A fitted model's guesses for possibly hypothetical materials (not simulated directly)

* YNiC2 (Amm2): ML-r²SCAN formation enthalpy -0.43 eV/atom
* CsCrTl2F6 (P3): ML-r2SCAN+U+rVV10 electron effective mass m* 1.51 m₀
* CaAgCu (C2/m), (401) face: ML-r2SCAN+rVV10 E_vac − E_F 3.23 eV
* CdAl2GeS6 (P1), at 300 K: ML-r²SCAN isotope-pure lattice thermal conductivity (LTC) 3.8 W/m·K